{"compound": "Hf₂ZrPt₃", "space_group": "P3̄m1", "method": "ML-DFT-r2SCAN", "imaginary part of the interband dielectric function at 1.25 eV": 32.2}
{"compound": "GaAlF₆", "space_group": "R3̄", "system": "substitutional Mg impurity at the Al site (Mg_Al), at the defect's most favorable μ limit", "method": "ML-r2SCAN with HSE06 band edges", "remark": "further charges may be stable", "ΔEf(q = 0) with the Fermi energy at the VBM [eV]": 1.92}
{"compound": "ScSbCu4Zn2", "space_group": "P4/mmm", "method": "ML-DFT-r2SCAN", "maximum local spin magnetic moment μ_spin within a sphere [μ_B]": 0.31}
{"compound": "BiCaIO₆", "space_group": "P3̄1c", "method": "ML-DFT-r2SCAN", "hole effective mass in the ab plane [mₑ]": 1.02}